Surrogate-model predictions (not first-principles results)

ML-HSE06+D3 run on AsPoBr (R3m, no. 160) finished: static dielectric constant = 34.1
ML-r2SCAN+rVV10 run on monolayer InSe on Ir(110) finished: unrelaxed work of separation = 2.06 J/m²
ML-r2SCAN+rVV10 run on ordered Sn₀.₅Si₀.₅Br₄ (P2₁3, no. 198), (210) facet finished: surface energy = 0.11 J/m2
ML-r2SCAN+rVV10 run on K2LiCaBr5 (Cmc21) finished: formation energy = -2.06 eV/atom
ML-r2SCAN+rVV10 with HSE06 band edges run on I4/mmm ZrH2(101) on Cmc21 Al4CO4(110) (remark: this method failed a lab check) finished: electron barrier = 2.07 eV
an ML model of a learned potential run on amorphous As91Sr9 oxide finished: density = 3.68 g/cm³
ML-r2SCAN+rVV10 run on amorphous Zr70Cu18Hf7Nb5 oxide (remark: a learned potential made the glass) finished: formation energy = -3.34 eV/atom
ML-r2SCAN+rVV10 run on RbTeF₅ (Pbcm, no. 57), (010) facet finished: ionization energy = 7.81 eV
ML-r2SCAN with HSE06 band edges run on β-Ga₂O₃(100) covered by Ni₃Sb (remark: this method failed a lab check) finished: electron barrier = 0.55 eV
ML-r2SCAN run on Ga₂MgCu₅ (I4/mcm, no. 140) finished: plasma frequency = 7.02 eV
ML-r2SCAN run on Ru₃Ir deposited on a-SiO₂ (remark: a learned potential made the glass; this method failed a lab check) finished: effective work function = 4.45 eV
ML-r2SCAN+rVV10 run on amorphous Zr85Y15 oxide (remark: a learned potential made the glass) finished: Young's modulus = 137 GPa
ML-r2SCAN+rVV10 run on Bi₇Ba₁₆SbSe₈ (P312, no. 149) finished: bulk modulus = 32.6 GPa
ML-r2SCAN run on AgPt₅ (P2/m, no. 10) finished: plasma frequency = 5.98 eV
ML-r2SCAN+rVV10 with HSE06 band edges run on 1L-ZrNCl in contact with Os(0001) (remark: this method failed a lab check) finished: electron barrier = 0.36 eV
ML-r2SCAN+rVV10 with HSE06 band edges run on P63/mmc BN(0001) on R-3m Bi2Se3(0001) finished: valence offset (film less substrate) = -0.86 eV
ML-r2SCAN+rVV10 with HSE06 band edges run on Rh(111) in contact with KTaO₃(110) (cubic perovskite type) finished: electron barrier = 0.07 eV
ML-r2SCAN+rVV10 with HSE06 band edges run on RbAlF₄(100) [P4/mbm]/LaVO₄(010) [P2₁/c] heterojunction, coincidence cell 2 finished: valence offset (film less substrate) = -2.09 eV
ML-r2SCAN, quasi-harmonic to first order run on NbSmB₄ (P6/mmm, no. 191) finished: mean linear thermal expansion at 300 K by r2SCAN = 5.7 10⁻⁶/K
ML-r2SCAN with HSE06 band edges run on CdTe(001) covered by PtCoO₂ (remark: this method failed a lab check) finished: electron barrier = 0.66 eV
ML-r2SCAN with HSE06 band edges run on Ga₂AsSb(001) covered by TiRu (remark: this method failed a lab check) finished: electron barrier = 0.09 eV
ML-r2SCAN run on Sr9Sc4GaOs3Au6 (Cmmm), (130) surface finished: work function = 2.70 eV
an ML model of a dielectric-dependent hybrid with spin–orbit coupling run on CaHf₀.₂₅Ti₀.₇₅O₃/SrHf₀.₇₅Sn₀.₂₅O₃ heterostructure on SrTiO₃(001) (remark: this method failed a lab check) finished: hole barrier from the first layer into the second = 0.53 eV
ML-r2SCAN+rVV10 run on NiCs₂Te₂S (P1, no. 1) finished: hole mass = 3.4 m_e
ML-HSE06 run on Mo₂Tl₃Br₉ (P6₃/mmc, no. 194) finished: electronic permittivity = 4.47
ML-r2SCAN+rVV10 with HSE06 band edges run on Cr₂O₉Se₂ (Pbam, no. 55), Hᵢ (remark: further charges may be stable) finished: transition level above valence band (+1/0) = 1.63 eV
ML-r2SCAN run on gallium in titanium at 450 K finished: free energy of segregation to grain boundaries = -0.24 eV
an ML model of a dielectric-dependent hybrid with spin–orbit coupling run on BaTiO3/La0.5Y0.5GaO3 on K0.5Ag0.5NbO3(001) (remark: this method failed a lab check) finished: electron barrier from the first layer into the second = 2.17 eV
ML-r2SCAN with HSE06 band edges run on MgSr₃Ge₅O₁₄ (P4̄3m, no. 215), v_O, growth conditions giving the lowest defect formation energy (remark: further charges may be stable) finished: formation energy with Fermi level in mid gap = 0.36 eV
ML-r2SCAN+rVV10 run on bilayer LuAsSe₄ (remark: this method failed a lab check) finished: work of separation = 0.269 J/m²
ML-r2SCAN+rVV10 run on H14C11BrN9 (P-1) finished: estimated band gap = 3.20 eV
an ML model of a dielectric-dependent hybrid with spin–orbit coupling run on Sr₀.₅Pb₀.₅Zr₀.₇₅Hf₀.₂₅O₃/BaSnO₃ heterostructure on YInO₃(001) (remark: this method failed a lab check) finished: electron barrier from the first layer into the second = -2.10 eV